Estimates for ideal, clean interfaces

monoclinic MoO₂(100)/hexagonal Zr(10-10) by ML-predicted r²SCAN+rVV10 -> interface separation energy 3.69 J m⁻²
cubic TmN(100)/orthorhombic GeAsSe(001) by ML-predicted r²SCAN+rVV10 -> interface separation energy 0.52 J m⁻²
cubic Si(110)/tetragonal BiOF(001) by ML-predicted r²SCAN+rVV10 -> interface separation energy 1.04 J m⁻²
P42/mnm CrO2(110) on R-3m Ti8C5(01-12) by ML-predicted r²SCAN+rVV10 -> interface separation energy 5.84 J m⁻²
hexagonal MoC(10-10)/hexagonal SrAgP(10-12) by ML-predicted r²SCAN+rVV10 (remark: this method failed a lab check: work of separation) -> interface separation energy 2.02 J m⁻²
cubic Ir₃Ge₇(110)/rhombohedral RbPrSe₂(10-14) by ML-predicted r²SCAN+rVV10 (remark: this method failed a lab check: work of separation) -> interface separation energy 0.88 J m⁻²
hexagonal Ho(10-10)/hexagonal Nb₄AlC₃(0001) by ML-predicted r²SCAN+rVV10 -> interface separation energy 3.53 J m⁻²
orthorhombic Pd₇Se₄(010)/cubic YAg(100) by ML-predicted r²SCAN+rVV10 -> interface separation energy 3.81 J m⁻²